Compound, Space group, Method, Result
Be₅La₄Sr, #123, ML-DFT (r2SCAN), Drude plasma frequency 3.4 eV
Ag₄CuPd₅, #123, ML-DFT (r2SCAN), Drude plasma frequency 6.1 eV
Ru₂Mo₁₇Fe₃V₄Al₂, #65, ML-DFT (r2SCAN), Drude plasma frequency 3.3 eV
RuMn₃N, #115, "ML-r2SCAN, from the Fermi surface", average plasma frequency 2.9 eV
RhFeLa₂Te₆, #12, ML-r2SCAN+rVV10, Drude plasma frequency 1.4 eV
Ti2Ru3Sn, P4/mmm, ML-DFT (r2SCAN), Drude plasma frequency 2.2 eV
CoSiNi₂Ge₂Pt₃, #216, ML-DFT (r2SCAN), Drude plasma frequency 4.3 eV
Zn₂Sc₃B₂, #65, ML-DFT (r2SCAN), Drude plasma frequency 3.6 eV
Sn₃AlSr₃, #12, ML-DFT (r2SCAN), Drude plasma frequency 1.5 eV
Cu₄Zn₅Mg₃Ca₃Sr₈, #160, ML-DFT (r2SCAN), Drude plasma frequency 2.7 eV
AlCr₂B₆, #156, ML-DFT (r2SCAN), Drude plasma frequency 2.7 eV
RuLaSi, #129, ML-DFT (r2SCAN), Drude plasma frequency 3.4 eV
In₃Se₂, #166, "ML-r2SCAN, from the Fermi surface", average plasma frequency 3.7 eV
InPt₂Sc, #194, ML-DFT (r2SCAN), Drude plasma frequency 4.7 eV
Pt₃Pd₂Bi₈Sr₄, #115, ML-r2SCAN+rVV10, Drude plasma frequency 3.6 eV
Fe₂Al₅Mg₅Ca₂, #191, ML-DFT (r2SCAN), Drude plasma frequency 2.7 eV
Au₈Ag₂Cu, #12, ML-DFT (r2SCAN), Drude plasma frequency 7.6 eV
Sr2RuGa6, P-3m1, ML-DFT (r2SCAN), Drude plasma frequency 3.5 eV
Co₂YSiB, #107, ML-DFT (r2SCAN), Drude plasma frequency 4.5 eV
NaPmPd2Pt2, Pm, ML-DFT (r2SCAN), Drude plasma frequency 3.6 eV
ullmannite (nickel antimonide sulfide), -, ML-DFT (r2SCAN), Drude plasma frequency 2.5 eV
Sr4AgSn3, Pmm2, ML-DFT (r2SCAN), Drude plasma frequency 2.1 eV
ZnSi₂C₂, #160, ML-DFT (r2SCAN), Drude plasma frequency 2.6 eV
Eu₅Ca₅As₅Br₂Cl₃, #51, ML-r2SCAN+rVV10, Drude plasma frequency 0.6 eV
BiPd₂Ca₂, #71, ML-DFT (r2SCAN), Drude plasma frequency 4.1 eV
LaCuSn3, Cmmm, ML-DFT (r2SCAN), Drude plasma frequency 3.3 eV
Yb6Ta3Ti3Ge13Sb3, Pnma, ML-DFT (r2SCAN), Drude plasma frequency 1.6 eV
Zr₄Hf₃P₈, #12, ML-DFT (r2SCAN), Drude plasma frequency 4.7 eV
Cd₂ZnFeLa₆, #148, ML-DFT (r2SCAN), Drude plasma frequency 2.3 eV
Sc4Al3Sn, Pmm2, ML-DFT (r2SCAN), Drude plasma frequency 3.2 eV
Pd₆ZrSc, #107, "ML-r2SCAN, from the Fermi surface", average plasma frequency 4.0 eV
RhFe₄Hf, #216, ML-DFT (r2SCAN), Drude plasma frequency 3.2 eV